Estimated by a model fitted to DFT

Compound; Functional; Remark; Work of separation [J/m²]
cubic SnTe (111)/orthorhombic Ag5SbS4 (010) stack; ML-estimated r2SCAN+rVV10; -; 0.44
I4/mmm Hf3Te2(001) on I4/mmm Ba4As2O(001); ML-estimated r2SCAN+rVV10; this method failed a lab check: work of separation; 0.5
orthorhombic LaYO3 (100)/monoclinic XeF4 (10-2) stack; ML-estimated r2SCAN+rVV10; -; 2.04
antifluorite K2S (111)/rhombohedral NiCl2 (0001) stack; ML-estimated r2SCAN+rVV10; -; 0.23
β-Ta2N (10-10)/hexagonal Mg (10-10) stack; ML-estimated r2SCAN+rVV10; -; 2.71
Fm-3m LaSe(100) on I41/amd WB(112); ML-estimated r2SCAN+rVV10; -; 2.17
trigonal Co2AlSi2 (01-11)/half-Heusler HoNiSb (110) stack; ML-estimated r2SCAN+rVV10; this method failed a lab check: work of separation; 2.23
cubic ScSb (100)/AlB2-type YbSi2 (11-20) stack; ML-estimated r2SCAN+rVV10; -; 1.08